Properties predicted by machine learning for known or invented materials (not calculations)

ML-r²SCAN+U gives NaMnAlF6 [P-31c, #163] an incompressibility of 63 GPa.

ML-HSE06+SOC predicts that the In0.3125Al0.6875As0.375Sb0.625/In0.625Al0.375As0.6875P0.3125 heterojunction, coherently strained to (110)-oriented ZnTe (remark: this method failed a lab check) has a valence band offset (In0.3125Al0.6875As0.375Sb0.625 relative to In0.625Al0.375As0.6875P0.3125) of 0.4 eV.

ML-r²SCAN with HSE06 band edges gives Nb3Sn on AlN(0001) (remark: this method failed a lab check) an electron Schottky barrier of 2.4 eV.

ML-RPBE gives a (110)-oriented RbNiScF6 surface [Imma, #74] a RPBE-calculated adsorption energy E_ads for OH of 0.9 eV.